Rough figures, taken from calculations and perturbed at random.

At the approximate r²SCAN level, the 3D migration barrier for migration of the As interstitial in cadmium telluride (CdTe) (F-43m, No. 216, zinc-blende, charge state +1) is about 0.78 eV.
System: SnO on MoSeTe (remark: this method failed a lab check: barrier for holes); functional: approximate r²SCAN+rVV10 with HSE06 band edges; valence-band edge of MoSeTe above that of SnO: 1.09 eV.
Based on approximate HSE, the metastable E_CBM - E(3-/2-) for a Si–O defect pair (Si_Al–O_i) in alpha-aluminum oxide is estimated at about 0.8 eV.
For In in place of Ge or Si at the interface of Si on Si0.75Ge0.25(001) (0.83×10¹⁴ per cm²) (remark: the alloy is an ordered stand-in), we find the approximate r²SCAN interface segregation energy with respect to a bulk-like site in Si0.75Ge0.25 to be about -0.01 eV.
The Ec − EF at the interface for Pt3Sn(111) on LiNbO3(11−20) (lithium niobate structure), according to approximate r²SCAN+rVV10 with HSE06 band edges, is 1.20 eV.
For a Sb–vacancy defect pair (Sb_Ge–V_O) in tetragonal germania, the metastable E_CBM - E(+/2+) expected from approximate HSE is about 3.03 eV.
At the approximate r²SCAN+rVV10 level, the ideal work of separation for Ta2GaC(0001) grown on VTc(111) is about 4.53 J/m^2.
The approximate HSE prediction for the pair binding energy (neutral defects, energy released on pairing) of a F–H defect pair (F_O–H_i) in ferroelectric orthorhombic hafnia is 3.4 eV.
The approximate HSE data give the shift of ΔEv and ΔEc (Si − Si0.75Ge0.25) for Sn in place of Ge or Si at the interface of Si on Si0.75Ge0.25(001) (1.66×10¹⁴ per cm²) (remark: the alloy is an ordered stand-in) as 0.0 eV.
Note on the In–vacancy pair moving on the Al sublattice in aluminum (Al) (Fm-3m, No. 225, fcc): energy of vacancy formation with approximate r²SCAN is 1.1 eV.
The table lists the approximate r²SCAN+rVV10 with HSE06 band edges conduction-band edge of InGaO3 above that of SiO2 for P63/mmc InGaO3(0001) on I-42d SiO2(110) as about -3.56 eV.
